Learned estimates of DFT results for possibly hypothetical materials (not simulated directly)

formula, space group, functional, "bandgap (r2SCAN, SOC not included) [eV]"
BaSrSn₄Ge₂S₈, "P4̄2₁m, No. 113", ML-DFT (r2SCAN), 1.28
Na2LaSb4O12Br, R-3, ML-DFT (r2SCAN), 2.47
Rb₂CaZn₂Se₄, "C2/m, No. 12", ML-DFT (r2SCAN), 2.30
NaV₂SbO₈, "C2/m, No. 12", ML-DFT (r2SCAN), 3.13
Ca₈Sn₃AsP₃I₄Br₆, "R3, No. 146", ML-DFT (r2SCAN), 1.40
InTa3O9, P21, ML-DFT (r2SCAN), 3.49
RuTa₂(S₂O₇)₃, "P2₁/c, No. 14", ML-DFT (r2SCAN), 0.89
C₉H₁₁PO₅, "P2₁, No. 4", ML-DFT (r2SCAN), 4.17
C₉H₁₀ClRbO₅S, "P1̄, No. 2", ML-DFT (r2SCAN), 4.04
Zn₄O₃Te, "I4̄2m, No. 121", ML-DFT (r2SCAN), 0.55
Sb₁₈H₂₄CdSe₁₀O₆, "P1̄, No. 2", ML-DFT (r2SCAN), 1.74
Cs₂ZrAs₂O₆, "P3̄m1, No. 164", ML-DFT (r2SCAN), 3.90
C₁₆H₁₂FBaO₂Se, "P1̄, No. 2", ML-DFT (r2SCAN), 2.20
Ag6HBr2F3, C2/m, ML-DFT (r2SCAN), 0.74
Rb₂BeTl₂GeTe₅, "P1̄, No. 2", ML-DFT (r2SCAN), 1.09
C₄H₇N₈NaS₃, "P1̄, No. 2", ML-DFT (r2SCAN), 2.89